ML estimates (not simulated directly)

C₂H₇O₂N₃ (#2)
functional: ML-r2SCAN+rVV10
predicted Eg: 4.64 eV

Ca₂CuO₂I₂ (#139)
functional: ML-PBEsol+U
ion-clamped dielectric constant: 5.79

BaYCuO3 (P2/c)
functional: ML-HSE06 with spin-orbit coupling where it matters, over all directions
electron band mass: 0.92 m_e

Hf5ZrIn6 (Immm), (123) surface
functional: ML-r2SCAN
surface energy: 1.36 J m-2

La₂Te₃ (#14)
functional: ML-r2SCAN+rVV10, quasi-harmonic to first order
r2SCAN-calculated average linear thermal expansivity at T = 300 K: 11.7 10⁻⁶/K

film of TiSe on Si(111)
functional: ML-r2SCAN with HSE06 band edges
remark: this method failed a lab check
barrier height ΦBn: 0.44 eV

a-Mg₂₅Sr₂₆Te₄₉
functional: ML-r2SCAN with HSE06's shift
remark: a learned potential made the glass; this method failed a lab check
predicted Tauc gap energy ET: 2.50 eV

TiSi(210) on CuAu₃(100)
functional: ML-r2SCAN+rVV10
remark: this method failed a lab check
ideal work of separation: 2.87 J m-2

AgRh₃Se₆ (#63)
functional: ML-r2SCAN
shear modulus of elasticity: 19.8 GPa

CsRbSiTeSeS (C2/m)
functional: ML-r2SCAN+rVV10
shear modulus of elasticity: 6.0 GPa

Fm-3m SrCl2(111) on F-43m YNiBi(100)
functional: ML-r2SCAN+rVV10
remark: this method failed a lab check
ideal work of separation: 0.62 J m-2

PbTiO₃/Sr₀.₅Pb₀.₅Hf₀.₇₅Sn₀.₂₅O₃ heterojunction (substrate: LSAT(001))
functional: an ML model of a dielectric-dependent hybrid + spin-orbit coupling
remark: this method failed a lab check
electron barrier from PbTiO₃ into Sr₀.₅Pb₀.₅Hf₀.₇₅Sn₀.₂₅O₃: 1.36 eV

ZrO₂–largely disordered Al₃Ni interface
functional: ML-r2SCAN
remark: a learned potential made the glass
work of separation W_sep without relaxation: 2.20 J m-2

HfIn₄SnSe₁₀(1 0 1̄) slab (#2)
functional: ML-r2SCAN
surface energy: 0.20 J m-2

MgCdGe₂As₄ (#82), substitutional Sb impurity at the Ge site (Sb(Ge)), growth conditions giving the lowest defect formation energy
functional: ML-r2SCAN+rVV10 with HSE06 band edges
remark: further charges may be stable
energy of defect formation with the Fermi level at the gap centre: 0.67 eV

W₅₈Y₄₂ metallic glass
functional: ML-r2SCAN
remark: a learned potential made the glass
energy of formation: 0.42 eV per atom

NiAl(110) on monoclinic HfZrO₄(102̄) [ferroelectric hafnia (210)]
functional: ML-r2SCAN+rVV10
remark: this method failed a lab check
ideal work of separation: 1.34 J m-2

Li₄Mg₈Al₃GaO₁₆ (#143), O self-interstitial (Oᵢ), growth conditions giving the lowest defect formation energy
functional: ML-r2SCAN with HSE06 band edges
remark: further charges may be stable
energy of defect formation with the Fermi level at the gap centre: 2.48 eV

C₁₅H₁₂ClN₃O(2 0 1̄) slab (#2)
functional: ML-r2SCAN+rVV10
VBM depth below vacuum: 5.41 eV

NbO(AsO₄) (#85), substitutional N impurity at the O site (N(O))
functional: ML-r2SCAN with HSE06 band edges
remark: further charges may be stable
(1-/0) level relative to the valence band maximum: 2.23 eV

Ba₂HfSe₈(0 0 1) slab (#23)
functional: ML-r2SCAN+rVV10
VBM depth below vacuum: 5.50 eV

SiₓGe₁₋ₓO₂ (x = 0.9)/GaN stack
functional: ML-r2SCAN with hybrid band edges
remark: a learned potential made the glass; this method failed a lab check
conduction band discontinuity (Si₀.₉Ge₀.₁O₂ relative to GaN): 3.43 eV

CaPdF₆(112̄0) on InTaO₄(010)
functional: ML-r2SCAN+rVV10
remark: this method failed a lab check
ideal work of separation: 0.74 J m-2

TlLaAs₂S₆ (#14)
functional: ML-r2SCAN+rVV10
shear modulus of elasticity: 13.0 GPa

NbPoBr (#12)
functional: ML-HSE06
predicted Eg: 0.49 eV

Sr₃AlPd₁₂C₃ (#143)
functional: ML-r2SCAN, quasi-harmonic to first order
r2SCAN-calculated average linear thermal expansivity at T = 300 K: 12.1 10⁻⁶/K

NiAlGa (#41)
functional: ML-r2SCAN, quasi-harmonic to first order
r2SCAN-calculated average linear thermal expansivity at T = 300 K: 13.2 10⁻⁶/K

Ru₂Ga₃Zn₃(1 1 2) slab (#115)
functional: ML-r2SCAN
work function φ: 4.56 eV

B₉Ta₃₀Ti₆₁ metallic glass
functional: ML-r2SCAN
remark: a learned potential made the glass
energy of formation: 0.05 eV per atom

Ni₄AgCo₅ (#123)
functional: ML-r2SCAN
predicted Eg: 0.00 eV

MoSeS(0001) slab (#164), from the bulk band edges
functional: ML-HSE06
VBM depth below vacuum: 5.46 eV

CdAlAsO(112̄0) slab (#160), from the bulk band edges
functional: ML-HSE06
VBM depth below vacuum: 5.29 eV